A fitted model's guesses for possibly hypothetical materials (not first-principles results):

Crystal & Space group & Case & Theory & Remark & Result \\
\hline
GaAlI4 & C2/c & - & ML-DFT-r2SCAN & - & predicted band gap 3.2 eV \\
β-Al0.75In0.25GaO3/β-Al1.5Ga0.5O3 on β-Al0.75In0.25GaO3(010) & - & - & an ML model of a dielectric-dependent hybrid + spin-orbit coupling & this method failed a lab check & valence band offset (β-Al0.75In0.25GaO3 relative to β-Al1.5Ga0.5O3) 0.2 eV \\
monoclinic GaNbO8Sr4(100) & P2_1/c & from the bulk band edges & ML-DFT-HSE06 & - & ionization potential 4.9 eV \\
Si0.8125Ge0.1875/Si0.78125Ge0.21875 on In0.215Ga0.785As(001) & - & - & ML-HSE06 + spin-orbit coupling & this method failed a lab check & conduction band offset (Si0.78125Ge0.21875 relative to Si0.8125Ge0.1875) 0.0 eV \\
monoclinic C7H12N2O6(10-2) & P2_1 & - & ML-RPBE & - & DFT-RPBE NH adsorption energy 1.9 eV \\
triclinic Li4O5W & P-1 & Mg(Li) center, in the growth that favours it most & ML-r²SCAN with HSE06 band edges & further charges may be stable & formation energy for E_F in the middle of the band gap -1.1 eV \\
single-layer zirconium disulfide supported on tin (100) & - & - & ML-r²SCAN+rVV10 & - & unrelaxed separation energy per unit area 0.5 J/m^2 \\
VNi3 contact on c-BN (110) & - & - & ML-DFT-r2SCAN & - & γ_int 3.8 J/m^2 \\